At the ML-r2SCAN+rVV10 level, the TlTaTe3 (010) surface (space group #36) shows a WF of 4.3 eV.
At the ML-r2SCAN meta-GGA level, the Ba6In5N (11-20) surface (space group #167) shows a WF of 2.4 eV.
At the ML-DD-RSH-CAM level, antisite sulfur on the cadmium sublattice (SCd) in Cd3Te2S (space group #9) (remark: further charges may be stable) shows a donor level (+/0) above Ev of 0.5 eV.
According to ML-r2SCAN+U, AgPtRuO6 (space group P-31c) has a G-modulus of 35 GPa.